ML estimates for real and hypothetical materials:

With ML-HSE06 + spin-orbit coupling, we obtain for the interface of aluminum antimonide with CdₓZn₁₋ₓO (x = 0.125) grown on GaN(0001) (remark: this method failed a lab check) an electron barrier from the first layer into the second of -0.5 eV. With ML-r²SCAN+rVV10, we obtain for Ba₂CdS₃ (space group Pnma, orthorhombic) (remark: without LO-TO splitting) a top optical phonon of 292 cm-1. With ML-r2SCAN, we obtain for BeSn₂N₂(101) surface (space group Pm, monoclinic) a surface energy of 0.6 J/m2. With ML-r²SCAN+rVV10, we obtain for ScHfSb(001) surface (space group I4/mmm, tetragonal) a surface energy of 1.1 J/m2. Calculations on RbLi₆(BO₃)₂F(100) surface (space group Pnma, orthorhombic) (from the bulk band edges) with ML-HSE06 yield an ionization energy of 5.8 eV. Calculations on single-layer palladium diselenide in contact with aluminum (111) with ML-r²SCAN+rVV10 yield a unrelaxed work of separation of 2.3 J/m². Calculations on Tb₅Ge₃N(0001) surface (space group P6₃/mcm, hexagonal) with ML-r2SCAN yield a work function of 2.5 eV. With ML-HSE06, we obtain for Li₂NiP₂O₇ (space group P2₁, monoclinic) a predicted band gap of 5.7 eV. Calculations on Nb₄C₂SbP(0001) surface (space group P-6m2, hexagonal) with an ML model of the study of adsorption in HSE06+D4 (starting from r²SCAN's structures) yield an adsorption energy of OH by HSE06+D4 of -1.6 eV. Calculations on single-layer WSi₂N₄ in contact with vanadium nitride (100) with ML-r²SCAN+rVV10 yield a unrelaxed work of separation of 0.4 J/m². With ML-r2SCAN, we obtain for KHf4Mo5C8Sb2 (space group R-3m) a shear modulus of 64 GPa. With ML-r²SCAN+rVV10 with HSE06 band edges, we obtain for tungsten (100) (Pm-3n) on cubic potassium tantalate (100) (remark: this method failed a lab check) an electron barrier of -0.1 eV. Calculations on P and Ga on each other's sites in GaPO4 (space group P3121) (charge: 0) with ML-r2SCAN yield an energy to exchange two nearby atoms of 3.0 eV. Calculations on P-6m2 MoC(10-10) on P21 HfZrO4(001) [ferroelectric hafnia (100)] with ML-r²SCAN+rVV10 with HSE06 band edges (remark: this method failed a lab check) yield an electron barrier of 2.0 eV. With ML-r2SCAN, we obtain for the (20-21) surface of K2B3C3 (space group P321) a surface energy of 0.5 J/m2. With ML-r2SCAN, we obtain for a-SiO₂/a-HfO₂ (oxide layer: 75% Ca + 25% Ga) (remark: a learned potential made the glass; this method failed a lab check; the HfO2 is largely crystalline) a threshold shift of -0.66 V. Calculations on YScS (space group P3m1, trigonal) with ML-r²SCAN+rVV10 yield an energy of formation of -1.4 eV/atom. With ML-r²SCAN+rVV10 with HSE06 band edges, we obtain for hexagonal zirconium monotelluride (10-10) on orthorhombic sodium magnesium fluoride (010) (remark: this method failed a lab check) an electron barrier of 4.5 eV. With ML-r²SCAN+rVV10, quasi-harmonic to first order, we obtain for SrSnTeSe (space group C2/m, monoclinic) a mean linear thermal expansion at 300 K by r2SCAN of 16 10⁻⁶/K. Calculations on Co₉Ge₄O₂(110) surface (space group I-42m, tetragonal) with ML-r2SCAN yield an adsorption energy of NH3 by r2SCAN of -1.0 eV. Calculations on the (201) surface of Ag4BiIn3(SeO4)8 (space group C2/m) with ML-r2SCAN yield a surface energy of 0.4 J/m2. Calculations on CsNiCl₃ (cesium nickel chloride) (space group R-3m, rhombohedral) with ML-r²SCAN+U (remark: without LO-TO splitting) yield a top optical phonon of 280 cm-1. Calculations on Cs₂(OH)Br (space group P2₁/m, monoclinic) with ML-r2SCAN yield a mean lattice thermal conductivity with one isotope of each element at 300 K by the Boltzmann equation in r2SCAN of 0.7 W/(m K). With ML-r²SCAN+rVV10 with HSE06 band edges, we obtain for cubic platinum diphosphide (110) deposited on rhombohedral ZnPdF₆ (01-12) a valence offset (film less substrate) of 2.4 eV.